Task: estimate the ML-r2SCAN with HSE06's shift result for a-Al₀.₄Hf₀.₃₃Zr₀.₂₇O₁.₈ (remark: a learned potential made the glass; this method failed a lab check).
Answer: estimated Tauc gap energy ET 5.4 eV

Task: estimate the ML-r2SCAN+rVV10 result for Ca(111)/Ta-terminated TaN(0001) (ε-TaN type) (remark: this method failed a lab check).
Answer: separation work 2.7 J/m²

Task: estimate the ML-r2SCAN+rVV10 with HSE06 band edges result for the Pnma TiSi(210)/Cmcm KCuO₂(010) interface (remark: this method failed a lab check).
Answer: barrier height ΦBn 1.1 eV

Q: What does ML-r2SCAN give for Ca₂YAl₉ (space group R-3m, No. 166)?
A: The formation energy is -0.3 eV per atom.